Estimates, from a fitted model

ML-estimated shear modulus [GPa]:
CrAg3 = 33.8
Sb0.8Sn0.2 = 19.5
ErLa2Hg2 = 20.4
YAs4HO12 = 33.4
YSn5Ge0.7 = 18.1
Co2TcCs2F10 = 17.5
Rb3P11H9N3 (No. 14) = 7.9
CsMgF3 = 26.6
Nb3CoCd = 66
MgAl0.4Ga1.6F8 = 42.0
Ti3Si0.1Ge0.9C2 = 134
CeGa5 = 41.2
La3MoBO9 = 39.6
NaCoCl3 = 9.2
LiMn1.5Cu0.25Ni0.2125Pd0.0375O4 = 60
MnInPd = 31.7